Predictions of a model fitted to DFT for real and hypothetical materials:

Compound  Theory  Remark  Conduction band offset (Be$_{0.9}$Sm$_{0.1}$O$_{1.05}$ relative to GaN) [eV]
Be$_{0.9}$Sm$_{0.1}$O$_{1.05}$/GaN stack  ML-r²SCAN with hybrid band edges  a learned potential made the glass; this method failed a lab check; 4f levels left out  2.68